Estimated by a model fitted to DFT

Crystal; Functional; Work of separation [J/m²]
Gd3BiO3(100)/TlBr(100) interface; ML-predicted r²SCAN+rVV10; 0.4
Im-3m Na(110) on Pmmn CuTe(001); ML-predicted r²SCAN+rVV10; 1
Zn(0001)/Ir3Si(001) interface; ML-predicted r²SCAN+rVV10; 3.8
BaWO4(101)/zinc-blende BN(110) interface; ML-predicted r²SCAN+rVV10; 0.4